Surrogate-model predictions

According to estimated r²SCAN+rVV10, NbPd3(101) on a Ba3SiO5(112) substrate (remark: this method failed a lab check: work of separation) has a work per unit area to separate the interface into two free surfaces of 0.67 J/m2.
At the estimated r²SCAN+rVV10 level, Sr(111) in contact with Ta-terminated TaN(10−11) (tungsten carbide type) (remark: this method has passed no lab check, and failed one on pairs that react) shows a reversible work per unit area to separate the interface into two free surfaces of 1.98 J/m2.
According to estimated r²SCAN+rVV10, cubic La2O3(110) on a ZrOS(110) substrate has a work per unit area to separate the interface into two free surfaces of 2.01 J/m2.
According to estimated r²SCAN+rVV10, Sb2Te(0001) on a CaMg2Sb2(0001) substrate (remark: this method failed a lab check: work of separation) has a work per unit area to separate the interface into two free surfaces of 0.36 J/m2.
According to estimated r²SCAN+rVV10, I4/mcm Co2B(101) on I-43d Y2C3(110) has a work per unit area to separate the interface into two free surfaces of 2.88 J/m2.
According to estimated r²SCAN+rVV10, PaAs2(001) on a SiC(100) [F-43m] substrate (remark: this method failed a lab check: work of separation) has a work per unit area to separate the interface into two free surfaces of 2.95 J/m2.
According to estimated r²SCAN+rVV10, Ni3N(11-21) on a WC(10-10) substrate has a work per unit area to separate the interface into two free surfaces of 4.12 J/m2.
At the estimated r²SCAN+rVV10 level, R-3c Al2O3(0001) on Fm-3m PbF2(111) shows a work per unit area to separate the interface into two free surfaces of 1.31 J/m2.
According to estimated r²SCAN+rVV10, CoPt(100) on a CdCl2(0001) substrate (remark: this method failed a lab check: work of separation) has a work per unit area to separate the interface into two free surfaces of 0.47 J/m2.
At the estimated r²SCAN+rVV10 level, P-62m TaN(10-11) on I4/mcm Ta2B(211) shows a work per unit area to separate the interface into two free surfaces of 4.24 J/m2.
According to estimated r²SCAN+rVV10, P63mc PbI2(0001) [4H polytype] on Pnma Sb2S3(100) has a work per unit area to separate the interface into two free surfaces of 0.18 J/m2.
At the estimated r²SCAN+rVV10 level, Im-3m Na(110) on Fd-3m YNi2(100) shows a work per unit area to separate the interface into two free surfaces of 1.2 J/m2.